Surrogate-model predictions for known or invented materials

crystal  space group  case  theory  remark  result
rubidium silver telluride RbAg3Te2  P-1, triclinic  silicon on the tellurium site, in the growth that favours it most  ML-r2SCAN+rVV10 with HSE06 band edges  further charges may be stable  formation energy with the Fermi level at midgap 2.63 eV
Ra3SrMg2W2O12  R3m  Br on O's site, in the growth that favours it most  ML-r2SCAN with HSE06 band edges  further charges may be stable  formation energy with the Fermi level at midgap 1.69 eV
ZnAs4P28Os7  Cmmm  C on P's site, in the growth that favours it most  ML-r2SCAN with HSE06 band edges  further charges may be stable  formation energy with the Fermi level at midgap 2.28 eV
nickel zinc sulfide NiZnS2  P-4m2, tetragonal  sulfur-on-zinc antisite, in the growth that favours it most  ML-r2SCAN+rVV10 with HSE06 band edges  further charges may be stable  formation energy with the Fermi level at midgap 1.95 eV
C18H18N4O6  P1, triclinic  nitrogen-on-carbon antisite, in the growth that favours it most  ML-r2SCAN with HSE06 band edges  further charges may be stable  formation energy with the Fermi level at midgap 1.29 eV
silver zinc indium selenide AgZnInSe3  Cm, monoclinic  interstitial hydrogen atom, in the growth that favours it most  ML-r2SCAN+rVV10 with HSE06 band edges  further charges may be stable  formation energy with the Fermi level at midgap 1.35 eV
Bi2O2Te  I4/mmm  P on O's site  an ML model of the study of a defect (r2SCAN, against HSE06's band edges)  further charges may be stable  E_form (mid-gap Fermi level, growth conditions favoring the defect) 5.05 eV
CdZn2Si2O7  Cmcm, orthorhombic  strontium on the zinc site, in the growth that favours it most  ML-r2SCAN with HSE06 band edges  further charges may be stable  formation energy with the Fermi level at midgap 1.56 eV
cesium thallium tungsten sulfide Cs3TlW2S8  Pc, monoclinic  barium on the cesium site, in the growth that favours it most  ML-r2SCAN with HSE06 band edges  further charges may be stable  formation energy with the Fermi level at midgap 0.55 eV
TbPO4  I4_1/amd, tetragonal  interstitial platinum atom, in the growth that favours it most  ML-r2SCAN with HSE06 band edges  further charges may be stable  formation energy with the Fermi level at midgap 5.99 eV
PNF2  Cmc21  Si on N's site, in the growth that favours it most  ML-r2SCAN+rVV10 with HSE06 band edges  further charges may be stable  formation energy with the Fermi level at midgap 6.09 eV
BaMgAsF  P4/nmm, tetragonal  phosphorus on the arsenic site, in the growth that favours it most  ML-r2SCAN with HSE06 band edges  further charges may be stable  formation energy with the Fermi level at midgap 0.18 eV
Ag2HfCS4  Pmn2_1, orthorhombic  phosphorus on the carbon site, in the growth that favours it most  ML-r2SCAN with HSE06 band edges  further charges may be stable  formation energy with the Fermi level at midgap 1.54 eV
barium neodymium gallium oxide BaNdGaO4  P2_12_12_1, orthorhombic  tin on the neodymium site, in the growth that favours it most  ML-r2SCAN with HSE06 band edges  further charges may be stable  formation energy with the Fermi level at midgap 1.60 eV
Zn3MoN4  Pmn21  Gd on Zn's site  an ML model of the study of a defect (r2SCAN, against HSE06's band edges)  further charges may be stable  E_form (mid-gap Fermi level, growth conditions favoring the defect) 0.81 eV
Ca3(PO4)2  R-3m, rhombohedral  chlorine on the oxygen site, in the growth that favours it most  ML-r2SCAN with HSE06 band edges  further charges may be stable  formation energy with the Fermi level at midgap 2.95 eV